# ML estimates for real and hypothetical materials (not calculations)

ordered RaS0.2Se0.8 (I4) | ML-r²SCAN+rVV10 | first-moment Debye temperature: 176 K
Ba6N2Se3 (P-4n2) | ML-r²SCAN+rVV10 | first-moment Debye temperature: 241 K
LiAsF6 (lithium hexafluoroarsenate(V)) (R-3) | ML-r²SCAN | first-moment Debye temperature: 669 K
Ba6Ti3H2Br2O12 (I-4m2) | ML-r²SCAN+rVV10 | first-moment Debye temperature: 729 K
Ca2TaN3 (C2/c) | ML-r²SCAN | first-moment Debye temperature: 664 K
Ga2GeS4 (Cccm) | ML-r²SCAN+rVV10 | first-moment Debye temperature: 392 K
Y2ScSbO7 (Imma) | ML-r²SCAN+U | first-moment Debye temperature: 685 K
MgTa2O6 (magnesium ditantalate) (P2_1/c) | ML-r²SCAN | first-moment Debye temperature: 741 K
K2HfF6 (potassium fluorohafnate) (P-3m1) | ML-r²SCAN | first-moment Debye temperature: 428 K
Ba2YGaS5 (Cmc21) | ML-r²SCAN+rVV10 | first-moment Debye temperature: 345 K
TiCr5Sn2 (P-4m2) | ML-r²SCAN | first-moment Debye temperature: 325 K
PbZr(ZrH) (Pm) | ML-r²SCAN+U | first-moment Debye temperature: 603 K
LaSb3Te6 (P4/n) | ML-r²SCAN+rVV10 | first-moment Debye temperature: 177 K
NbNiCu (P-6m2) | ML-r²SCAN | first-moment Debye temperature: 346 K
Ba2HfZrAl4N4 (Pm) | ML-r²SCAN | first-moment Debye temperature: 554 K
Ac3GaO6 (R-3) | ML-r²SCAN | first-moment Debye temperature: 503 K